intermetallic Mg2IrIn(2 1 1) [#216] | ML-r2SCAN meta-GGA | electron work function 3.80 eV
barium magnesium arsenide Ba2MgAs2 [#57] | ML-HSE06 hybrid DFT | predicted bandgap 1.40 eV
aluminum vanadium oxide Al4V2O11 [#2] | ML-r2SCAN meta-GGA | predicted bandgap 2.77 eV
rubidium tantalum oxide RbTaO3 [#12], (1 0 0) face | ML-r2SCAN meta-GGA | ionization potential (IP) 4.02 eV
a-SiO2/a-HfO2 heterostructure with a ternary oxide interlayer of 50 cation% Gd and 50 cation% Lu | ML-r2SCAN meta-GGA (remark: a learned potential made the glass; this method failed a lab check; the HfO2 is largely crystalline) | threshold voltage shift -0.345 V
cesium lithium copper telluride Cs3Li2CuTe3 [#2], calculated at 300 K | ML-r2SCAN+rVV10 | isotopically pure lattice thermal conductivity 0.62 W m-1 K-1
Lu2ICl5 [F222] | ML-HSE06 hybrid DFT | predicted bandgap 5.04 eV
P6/mmm YbSi2(11-20) on P4/mbm RbAlF4(001) | ML-r2SCAN+rVV10 with HSE06 band edges (remark: this method failed a lab check) | electron Schottky barrier 4.44 eV